Surrogate-model predictions

Calculations on the LaInO₃(010)–Al(001) interface with ML-predicted r²SCAN+rVV10 (remark: this method failed a lab check: a work of adhesion's change between two substrates) yield a work of separation of 2.94 J/m².
Calculations on Fm-3m Na2Se(111) on R-3 NaBiO3(0001) with ML-predicted r²SCAN+rVV10 yield a work of separation of 0.68 J/m².
Calculations on AuZn(111) on ZnGeP₂(110) with ML-predicted r²SCAN+rVV10 (remark: this method failed a lab check: work of separation) yield a work of separation of 1.58 J/m².
Calculations on the Mo-terminated MoB₂(0001)–Ag(111) interface with ML-predicted r²SCAN+rVV10 (remark: this method has passed no lab check, and failed one on pairs that react) yield a work of separation of 3.04 J/m².
With ML-predicted r²SCAN+rVV10, we obtain for TmAu(100) on GdTaO₄(111̄) (remark: this method failed a lab check: work of separation) a work of separation of 1.96 J/m².
Calculations on monoclinic MoO₂(100) on MoSe₂(0001) with ML-predicted r²SCAN+rVV10 (remark: this method failed a lab check: work of separation) yield a work of separation of 0.53 J/m².
With ML-predicted r²SCAN+rVV10, we obtain for I4/mcm Mo5Ge3(100) on P-62m Pd2Ge(10-10) a work of separation of 2.75 J/m².
Calculations on CaF₂(110) on CdP₂(110) with ML-predicted r²SCAN+rVV10 yield a work of separation of 0.53 J/m².
Calculations on InTe(111) on ZrB₁₂(100) with ML-predicted r²SCAN+rVV10 yield a work of separation of 1.58 J/m².
Calculations on I-4 ZnIn2Se4(100) on Fd-3m C(100) with ML-predicted r²SCAN+rVV10 yield a work of separation of 1.55 J/m².
Calculations on Ru₂Si(001) on CuBSe₂(101) with ML-predicted r²SCAN+rVV10 (remark: this method failed a lab check: work of separation) yield a work of separation of 2.36 J/m².
With ML-predicted r²SCAN+rVV10, we obtain for Fm-3m YB12(111) on Fm-3m Au(111) a work of separation of 2.49 J/m².
Calculations on Mo(111) on Sb(0001) with ML-predicted r²SCAN+rVV10 yield a work of separation of 2.78 J/m².
With ML-predicted r²SCAN+rVV10, we obtain for MgCl₂(0001) on MnTe(0001) a work of separation of 0.11 J/m².
Calculations on Im-3m V(110) on P21/c HfO2(10-1) with ML-predicted r²SCAN+rVV10 (remark: this method failed a lab check: work of separation) yield a work of separation of 2.53 J/m².
Calculations on Ti₂C(111) on SiC(100) [F4̄3m] with ML-predicted r²SCAN+rVV10 (remark: this method failed a lab check: work of separation) yield a work of separation of 6.48 J/m².
Calculations on C2/m Pt3Si(110) on P4mm PbTiO3(100) with ML-predicted r²SCAN+rVV10 (remark: this method failed a lab check: work of separation) yield a work of separation of 1.48 J/m².
With ML-predicted r²SCAN+rVV10, we obtain for Pt(001) on WC-ended W2C(110) (ζ-Fe2N structure) (remark: this method has passed no lab check, and failed one on pairs that react) a work of separation of 4.78 J/m².
With ML-predicted r²SCAN+rVV10, we obtain for ScPt₃(100) on Ni₃Sn₄(100) a work of separation of 3.41 J/m².
Calculations on Pm-3m SrMg(100) on P213 PdGa(110) with ML-predicted r²SCAN+rVV10 yield a work of separation of 2.67 J/m².
With ML-predicted r²SCAN+rVV10, we obtain for the NaCl(110)–Pd(111) interface (remark: this method failed a lab check: a work of adhesion's change between two substrates) a work of separation of 0.73 J/m².
Calculations on TbAs(100) on LiBr(100) with ML-predicted r²SCAN+rVV10 (remark: this method failed a lab check: work of separation) yield a work of separation of 0.37 J/m².
Calculations on Hf(101̄1) on Co₂MnSi(110) with ML-predicted r²SCAN+rVV10 yield a work of separation of 4.27 J/m².
With ML-predicted r²SCAN+rVV10, we obtain for Fm-3m La(111) on P63/mmc AgCoO2(0001) (remark: this method failed a lab check: work of separation) a work of separation of 3.58 J/m².